Rough figures, taken from calculations and perturbed at random.

Note on the LaOBr/HfSSe vdW heterojunction: electron barrier from the lower sheet into the upper with approximate r2SCAN+rVV10 with HSE06 band edges is about 2.00 eV.
Applied to the ZrSe2/PtSeTe vdW heterojunction (remark: unreliable, as it has next to no gap), approximate r2SCAN+rVV10 with HSE06 band edges gives the electron barrier from the lower sheet into the upper as about -1.04 eV.
The approximate r2SCAN+rVV10 with HSE06 band edges functional places the electron barrier from the lower sheet into the upper for the SnS/CdPSe3 vdW heterojunction at about 0.3 eV.
Within the approximate r2SCAN+rVV10 with HSE06 band edges approximation, the electron barrier from the lower sheet into the upper for GaSe on CdPSe3 takes the value about 0.5 eV.
The approximate r2SCAN+rVV10 with HSE06 band edges functional places the electron barrier from the lower sheet into the upper for the MoSe2/GeSe vdW heterojunction at about -0.81 eV.
Applied to the HfNBr/MoTe2 vdW heterojunction, approximate r2SCAN+rVV10 with HSE06 band edges gives the electron barrier from the lower sheet into the upper as -0.64 eV.
Modelling MoSe2 on SnSb2Te4 with approximate r2SCAN+rVV10 with HSE06 band edges, one finds that the electron barrier from the lower sheet into the upper is about 0.80 eV.
Method: approximate r2SCAN+rVV10 with HSE06 band edges; property: electron barrier from the lower sheet into the upper; structure: the phosphorene/W0.5Mo0.5Se2 vdW heterojunction; value: 0.20 eV.
Property: electron barrier from the lower sheet into the upper; system: MoS2 on WSe2; approximate r2SCAN+rVV10 with HSE06 band edges value: -0.48 eV.
Checked the approximate r2SCAN+rVV10 with HSE06 band edges electron barrier from the lower sheet into the upper for the AlOCl/MgI2 vdW heterojunction and got 1.06 eV.
The predicted electron barrier from the lower sheet into the upper for MgAl2S4 on ZrSe3, using approximate r2SCAN+rVV10 with HSE06 band edges, is 1.5 eV.
In the approximate r2SCAN+rVV10 with HSE06 band edges description of the HfSe2/BiClTe vdW heterojunction, the electron barrier from the lower sheet into the upper is about -0.50 eV.
Applied to the PtSSe/PtTeS vdW heterojunction, approximate r2SCAN+rVV10 with HSE06 band edges gives the electron barrier from the lower sheet into the upper as about 0.89 eV.
For the In2Se3-oct/TiNBr vdW heterojunction, the electron barrier from the lower sheet into the upper at the approximate r2SCAN+rVV10 with HSE06 band edges level of theory is about 0.23 eV.
In approximate r2SCAN+rVV10 with HSE06 band edges, the electron barrier from the lower sheet into the upper associated with the CdI2/HfSe2 vdW heterojunction is 1.20 eV.
If approximate r2SCAN+rVV10 with HSE06 band edges is used for the MgBr2/PtTe2 vdW heterojunction, the resulting electron barrier from the lower sheet into the upper is about 2.0 eV.
For the electron barrier from the lower sheet into the upper for the CdCl2/WSSe vdW heterojunction, the approximate r2SCAN+rVV10 with HSE06 band edges value is -0.4 eV.
